Estimates, from a fitted model

# ML-estimated band gap [eV]
ZnBi0.79La1.21O4 = 2.9
MgZr0.03Ti0.97O3 = 4.1
As2 Pr1 = 0.49
ZnLa0.97Sm0.03AgS3 = 2.4
H23 Li3 Mg6 Os3 Si2 = 3.2
Gd3Si2Se8Br = 2.2
Ca3 Co1 N3 = 0.8
Ge0.99Cu0.01 = 0.73
Sn0.98Ge0.02S = 1.1
Al2 O7 Se2 = 5.4
Ga3 Ho3 O12 P2 = 5.2
Mg1 Na6 O10 Te2 = 3.9
Cl4 Fe1 Hg1 K1 = 2.6
La2SeO6 (P212121) = 4.7
Hf1.79Ti0.21O4 = 4.1
ZnS0.3Se0.7 = 2.8
Mo2 Rb3 Se11 (#14) = 1.5
Ag5 Bi1 S4 = 1.1
BaScCuSe3 = 1.6
Cu1.97Zn0.98Ge0.063Bi0.027Si0.93Se4 = 2.0
Na0.02K0.98HoSe2 = 3.2
ZnGeP1.98As0.02 = 2.0
Na1.2Y0.03Nb0.97Cl6 = 2.8
Y0.199Bi0.597Sc0.199Eu0.005AsO4 = 3.8
Al0.18In0.82P = 1.8
Si0.2Te0.1Pb0.9Se0.8 = 0.73
SnTe0.2Se0.8 = 0.54
PAuS3.85Se0.15 = 1.9
In3 O6 Tb1 = 3.2
B1 Fe2 O6 Y1 = 2.1
GaSb0.92N0.08 = 0.52
Ag1 O6 P2 Sb1 (#2) = 3.4